MgTeP2S3 [Cm]
functional: ML-r2SCAN+rVV10
ΔE_f: -0.51 eV/atom